Output of a DFT surrogate for possibly hypothetical materials (not first-principles results):

According to ML-r2SCAN+rVV10, Al2Br6DyP in Cmcm has a hole mass of 2.15 m_e.

According to ML-r2SCAN+rVV10, rubidium lanthanum tungstate in C2/m has a formation energy of -2.80 eV per atom.

At the ML-r2SCAN with HSE06 band edges level, strontium at the silver position (Sr_Ag) in AgBi4F13 in I-4 (remark: further charges may be stable) shows a transition level above valence band (+1/0) of 4.43 eV.

According to ML-r2SCAN+rVV10 with HSE06 band edges, P6/mmm YGa2(11-20) on R3m InSe(0001), fit 2 (remark: this method failed a lab check) has an electron barrier of 0.07 eV.

According to ML-DFT-HSE06, As8Bi7TaTe20 in Cm has a predicted band gap of 0.39 eV.

At the ML-DFT-r2SCAN level, TbBi2O4Cl in P4/mmm shows a mean electron effective mass of 0.28 electron masses.

According to ML-r2SCAN+rVV10, a (100)-oriented GaInPt surface in I4_1/amd has a surface energy of 1.21 J/m².

According to ML-DFT-r2SCAN, Ir3Ag deposited on a-ZrO2 (remark: a learned potential made the glass; this method failed a lab check) has an effective work function of 4.41 eV.